Task: estimate the ML-r2SCAN+rVV10 result for monolayer HfSe2 on Mo(110).
Answer: unrelaxed work of separation 1.57 J/m²